{"compound": "Ir5RhGa4", "space_group": "P4/mmm", "method": "ML-DFT-r2SCAN", "plasmonic quality factor −ε1/ε2 at 633 nm": 0.13}
{"compound": "Ca2Au3MnGa4", "space_group": "P-4m2", "method": "ML-DFT-r2SCAN", "ρ × λ (best axis) [×10⁻¹⁶ Ω m²]": 12.8}
{"compound": "CaHfN2", "space_group": "P-43n", "method": "ML-DFT-HSE06", "electronic polarizability [Å³ per formula unit]": 8.0}
{"compound": "YAl6Ga6", "space_group": "Immm", "method": "ML-DFT-r2SCAN", "N(EF) [per eV per atom]": 0.362}
{"compound": "NbNi5Sn2", "space_group": "I4/mmm", "method": "ML-DFT-r2SCAN", "bulk resistivity times mean free path along the axis where the product is largest [×10⁻¹⁶ Ω m²]": 28.6}
{"compound": "BiNiSe(AsSe4)", "space_group": "P-1", "method": "ML-r2SCAN+U", "phonon zero-point energy EZP [meV per atom]": 25.5}
{"compound": "MgCu2Al5", "space_group": "Immm", "method": "ML-DFT-r2SCAN", "optical reflectivity R at 633 nm [%]": 72.6}
{"compound": "Mg2TiSiN4", "space_group": "Pmn21", "method": "ML-DFT-r2SCAN", "phonon zero-point energy EZP [meV per atom]": 89}
{"compound": "SrGa2O4", "space_group": "Cmcm", "method": "ML-DFT-r2SCAN", "polaron effective mass m*p (electron) [m₀]": 0.41}
{"compound": "Ir3Ni4", "space_group": "I4/mmm", "method": "ML-DFT-r2SCAN", "vibrational Helmholtz free energy at 298 K [meV per atom]": -15}
{"compound": "Sc3La2Si", "space_group": "P4/mmm", "method": "ML-DFT-r2SCAN", "solar-weighted absorptance of an optically thick sample [%]": 39.7}
{"compound": "AgBi5Se4S4", "space_group": "P-42m", "method": "ML-r2SCAN+rVV10 and r2SCAN", "maximum longitudinal piezoelectric stress coefficient [C m⁻²]": 0.46}
{"compound": "Rb2TlScBr6", "space_group": "R3", "method": "ML-r2SCAN+rVV10", "mn* parallel to the (001) plane [m₀]": 3.6}
{"compound": "Cr16SiC4", "space_group": "C2/m", "method": "ML-DFT-r2SCAN", "largest principal plasma frequency [eV]": 1.33}
{"compound": "Tl2BeFeF6", "space_group": "P1", "method": "ML-DFT-HSE06", "predicted minimum direct band gap with spin-orbit coupling [eV]": 3.42}
{"compound": "Zn2Ir3PtAu4", "space_group": "P-4m2", "method": "ML-DFT-r2SCAN", "optical reflectivity R at 550 nm [%]": 64.0}